Surrogate-model predictions

Formula & Theory & Remark & Work per unit area to separate the interface into two free surfaces [J m-2] \\
\hline
tetragonal Hf$_{5}$Te$_{4}$(110) with an orthorhombic YSi(010) overlayer & ML-predicted r²SCAN+rVV10 & - & 1.21 \\
cubic MgAu(110) with a B2 NdCd(110) overlayer & ML-predicted r²SCAN+rVV10 & - & 1.81 \\
cementite-type Cr$_{3}$C(001) with a hexagonal Sm(0001) overlayer & ML-predicted r²SCAN+rVV10 & - & 3.66 \\
rhombohedral B$_{6}$As(01$\bar{1}$2) with a tetragonal MnPd(101) overlayer & ML-predicted r²SCAN+rVV10 & this method failed a lab check: work of separation & 2.71 \\
rhombohedral As(0001) with a body-centered cubic W(111) overlayer & ML-predicted r²SCAN+rVV10 & - & 2.82 \\
F-43m ZnTe(110) on P21/m ZrS3(001) & ML-predicted r²SCAN+rVV10 & - & 0.2 \\
Pm-3m Ni3Si(110) on P-1 HfZrO4(001) [baddeleyite (001)] & ML-predicted r²SCAN+rVV10 & this method failed a lab check: work of separation & 2 \\
hexagonal ZnS(10$\bar{1}$0) [4H polytype] with a rhombohedral HgIn(10$\bar{1}$4) overlayer & ML-predicted r²SCAN+rVV10 & this method failed a lab check: work of separation & 0.8 \\
orthorhombic LaRh(010) with a tetragonal Zr$_{3}$Te(100) overlayer & ML-predicted r²SCAN+rVV10 & - & 2.05 \\
α-Tl(10$\bar{1}$1) with a TiSi$_{2}$(010) [Fddd] overlayer & ML-predicted r²SCAN+rVV10 & - & 1.22 \\
monoclinic TaTe$_{2}$(20$\bar{1}$) with an AlB2-type ThNi$_{2}$(0001) overlayer & ML-predicted r²SCAN+rVV10 & - & 1.78 \\
α-SrTa$_{2}$O$_{6}$(001) with a cubic GaP(110) overlayer & ML-predicted r²SCAN+rVV10 & - & 0.56 \\